Rough figures, taken from calculations and perturbed at random.

The approximate r²SCAN number for the monovacancy formation energy of V_Al-mediated Mn_Al diffusion in aluminium (Al) is about 0.9 eV.
Approximate r²SCAN grain boundary segregation energy for the lowest-energy site for Ru alloyed with Hf (T = 550 K): about -0.60 eV.
Q: What is the approximate r²SCAN activation barrier for 3D migration (upper bound) for V_O-mediated S_O diffusion in θ-aluminum(III) oxide (C2/m, no. 12, neutral) (remark: At the highest saddle the closed shell isn't the lowest electronic state)? A: about 5.65 eV.
For the transition level ε(0/2-) measured from the VBM for Mg on Ti's site next to Mg on Ti's site in tetragonal SrTiO3 (I4/mcm) (remark: sensitive to the host's soft mode; the perfect host can distort, which the reference lacks; the host may rearrange around Mg_Ti–Mg_Ti(0); the host may rearrange around Mg_Ti–Mg_Ti(-2)), the approximate HSE value is about -0.08 eV.
For reference, the approximate r²SCAN highest transition state energy for dopant hopping for vanadium migration by the vacancy mechanism in Al (Fm-3m, fcc, on Al's site, paired with a vacancy of Al) is 1.64 eV.
The table lists the approximate HSE binding energy of the complex for (Cl_C-Sc_Si)^+ formed from Cl_C^2+ + Sc_Si^- (positive means attraction) for the Cl_C-Sc_Si associate in 4H-carborundum (P63mc, no. 186) as about 1.55 eV.
With approximate r²SCAN (Ansatz, unrelaxed), the shift in the Schottky barrier for electrons for Ga_Si at the a-Co0.50Si0.50/Si contact (plane 4, site 1, 4 Si neighbours, sample 2) is 0.3 eV.
System: a Σ19(116) tungsten grain boundary containing an interstitial boron impurity at site 1; functional: approximate r²SCAN; GB segregation energy E_seg per defect: -4.02 eV.
The value we adopt for the approximate r²SCAN+rVV10 with HSE06 band edges VBO (PtSe2 relative to Mo0.5W0.5S2) of a Mo0.5W0.5S2/PtSe2 heterobilayer (remark: this method failed a lab check: barrier for holes) is about 0.27 eV.
For an InSe/MoO3 heterobilayer (remark: unreliable, as it has next to no gap; this method failed a lab check: barrier for holes), the VBO (MoO3 relative to InSe) expected from approximate r²SCAN+rVV10 with HSE06 band edges is -2.88 eV.
Method: approximate r²SCAN+rVV10; property: unrelaxed work of adhesion; structure: monolayer MoSi2N4 on Ta(111); value: about 0.55 J/m^2.
The table lists the approximate HSE06+SOC VBO (Al0.6875Ga0.3125P relative to AlP) for Al0.6875Ga0.3125P/AlP on GaP(001) as about 0.21 eV.
Q: What is the approximate r²SCAN+rVV10 with HSE06 band edges CBO (BiTeI relative to HfNCl) for BiTeI on HfNCl? A: about -1.33 eV.
Based on approximate r²SCAN+rVV10 with HSE06 band edges, the VBO (Ca3BiN relative to AgYTe2) for cubic Ca3BiN (110) on tetragonal AgYTe2 (100) is estimated at about 2.2 eV.
Modelling V_Ni-mediated Mo_Ni diffusion in nickel (Ni) with approximate r²SCAN, one finds that the activation energy for diffusion (E_a) is about 2.90 eV.
For the p-type Schottky barrier height of YZn3 on Si(001) (remark: this method failed its lab check), approximate r²SCAN with HSE06 band edges yields 1.09 eV.
